- Ba6AsP2Sb (P21/c): ML-r²SCAN+rVV10 shifted to the HSE06 gap refractive index extrapolated to infinite wavelength 2.76
- ClF₄Hg₁₀N₅ (R3̄m): ML-r²SCAN shifted to the HSE06 gap refractive index extrapolated to infinite wavelength 2.38
- Si4CN4 (Pna21): ML-r²SCAN shifted to the HSE06 gap refractive index extrapolated to infinite wavelength 2.09
- BaGeSe₄Sr (P2₁/m): ML-r²SCAN+rVV10 shifted to the HSE06 gap refractive index extrapolated to infinite wavelength 2.38
- Sr2Sm(CO3)2F3 (Pbcn): ML-r²SCAN shifted to the HSE06 gap refractive index extrapolated to infinite wavelength 1.63
- CsGeVBr6 (P312): ML-r²SCAN+U+rVV10 shifted to the HSE06 gap refractive index extrapolated to infinite wavelength 2.06
- Rb4HfSe4 (P3121): ML-r²SCAN+rVV10 shifted to the HSE06 gap refractive index extrapolated to infinite wavelength 1.93
- CdF₇Sb (P1̄): ML-r²SCAN shifted to the HSE06 gap refractive index extrapolated to infinite wavelength 1.485
- Cu11O14 (P-1): ML-r²SCAN+U shifted to the HSE06 gap refractive index extrapolated to infinite wavelength 3.35
- B₃P₂S₄Se₅Y₆ (P1̄): ML-r²SCAN shifted to the HSE06 gap refractive index extrapolated to infinite wavelength 2.76
- FrAc2F7 (Cmmm): ML-r²SCAN shifted to the HSE06 gap refractive index extrapolated to infinite wavelength 1.508
- MnGa(PO4)2 (Pmm2): ML-r²SCAN+U shifted to the HSE06 gap refractive index extrapolated to infinite wavelength 1.73
- Cs2NaGdCl6 (Imma): ML-r²SCAN+rVV10 shifted to the HSE06 gap refractive index extrapolated to infinite wavelength 1.62
- CSe₂ (C2/m): ML-r²SCAN+rVV10 shifted to the HSE06 gap refractive index extrapolated to infinite wavelength 2.58
- HfNO₃Ta (P2₁3): ML-r²SCAN shifted to the HSE06 gap refractive index extrapolated to infinite wavelength 2.38
- Be5Ca3Te8 (R-3m): ML-r²SCAN+rVV10 shifted to the HSE06 gap refractive index extrapolated to infinite wavelength 2.55
- BaCeCl₈Na₂ (I4̄m2): ML-r²SCAN shifted to the HSE06 gap refractive index extrapolated to infinite wavelength 1.79
- AgK₃O₈S₂ (P3̄m1): ML-r²SCAN shifted to the HSE06 gap refractive index extrapolated to infinite wavelength 1.592
- AgBaCuSe₂ (C2/m): ML-r²SCAN shifted to the HSE06 gap refractive index extrapolated to infinite wavelength 2.74
- AlSTe₃ (P3̄1m): ML-r²SCAN+rVV10 shifted to the HSE06 gap refractive index extrapolated to infinite wavelength 3.72
- Al₂O₃Sc₂Te₉V₄ (C2/c): ML-r²SCAN+U shifted to the HSE06 gap refractive index extrapolated to infinite wavelength 3.43
- Cs₂LuO₈PW (Ibca): ML-r²SCAN shifted to the HSE06 gap refractive index extrapolated to infinite wavelength 1.71
- BaC₄Mn₃O₁₂ (R32): ML-r²SCAN+U shifted to the HSE06 gap refractive index extrapolated to infinite wavelength 1.72
- B₆O₁₈PbSr₆Zr (R3̄): ML-r²SCAN+rVV10 shifted to the HSE06 gap refractive index extrapolated to infinite wavelength 1.79
- H₇Mg₃Re (P2): ML-r²SCAN shifted to the HSE06 gap refractive index extrapolated to infinite wavelength 2.19
- KBi3O4Cl2 (Amm2): ML-r²SCAN shifted to the HSE06 gap + SOC refractive index extrapolated to infinite wavelength 2.15
- B₃Bi₃Ge₂Sb₄Te₁₉ (P2₁/m): ML-r²SCAN+rVV10 shifted to the HSE06 gap refractive index extrapolated to infinite wavelength 4.10
- Cu₈MgSb₈Ti₄Zn₃ (I4̄2d): ML-r²SCAN shifted to the HSE06 gap refractive index extrapolated to infinite wavelength 4.78
- Ba₂Er₄GeS₁₀ (P2₁): ML-r²SCAN+rVV10 shifted to the HSE06 gap refractive index extrapolated to infinite wavelength 2.40
- CaO₈V₂Zr (P3̄m1): ML-r²SCAN shifted to the HSE06 gap refractive index extrapolated to infinite wavelength 1.96
- Li₃Se₈Y₃Zr (R3̄m): ML-r²SCAN shifted to the HSE06 gap refractive index extrapolated to infinite wavelength 2.55
- Ag₂Cs₂I₁₀In₂Th (P3m1): ML-r²SCAN+rVV10 shifted to the HSE06 gap refractive index extrapolated to infinite wavelength 2.17